Properties predicted by machine learning for materials that may not exist.

With ML-HSE06, we obtain for Fe3Ag6TeF16 [Cccm] an estimated E_gap of 1.1 eV.
With ML-HSE06+D3, we obtain for Sr3SnS4 [Pmmm] an estimated E_gap of 1.9 eV.
With ML-HSE06, we obtain for HfTiTa2 [Fm-3m] an estimated E_gap of 0.0 eV.
With ML-HSE06, we obtain for Ti2FeNiSb2 [I-42d] an estimated E_gap of 1.1 eV.